Estimates, from a fitted model

Columns: ML-estimated electronic permittivity; ML-estimated modulus of compression [GPa]; ML-estimated highest zone-centre phonon frequency [cm⁻¹]; ML-estimated melting point T_m [kelvin]
cuprous fluoride (CuF) | 3.43, 62, 282, 867
Ca3CN3 | 4.52, 72, 1840, 1428
Na2ZnC4O4 (space group Fddd) | 2.72, 39.8, 1867, 909
Al0.56In0.03Ga0.3977B0.0123N | 4.53, 200, 806, 2157
NdLaO3 (space group Pnma) | 4.37, 131, 570, 2474
S(BrO)2 | 3.20, 9.0, 1149, 286
LuBr3 (space group R-3) | 3.45, 16.4, 209, 1216
Co0.95Zn0.05O | 5.2, 175, 432, 1797
Zn2Si | 15.8, 77, 263, 991
La5.88Ce0.12Ge2FeS14 | 6.0, 61, 405, 1597
Ga0.85In0.15N | 5.2, 181, 720, 2006
Pr2Fe2As2Zn3O14 | 3.89, 117, 838, 1497
CaSnP2 | 8.7, 49.4, 357, 1200
TiTl2Si3O9 | 3.56, 86, 1092, 1333
AgCuF3 | 3.01, 65, 484, 889
Pb8Te8.92O0.08 | 31.7, 40.9, 38.6, 1140